C7H7AlBe3 [Cc] was studied in ML-r²SCAN+rVV10, where its formation energy equals -0.1 eV per atom.
the ZrS2 monolayer/Zr(0001) interface was studied in ML-r²SCAN+rVV10 with HSE06 band edges (remark: this method failed a lab check), where its electron barrier equals 0.6 eV.
Within ML-hybrid DFT (HSE06), Li on Sr's site in SrSiN2 [P21/c] (remark: further charges may be stable) is found to have a transition level above valence band (0/-1) of 0.2 eV.
Within ML-r²SCAN+rVV10 with HSE06 band edges, an oxygen-for-antimony substitution in chalcopyrite Ga0.5In0.5Sb (remark: further charges may be stable) is found to have a transition level above valence band (0/-1) of 0.3 eV.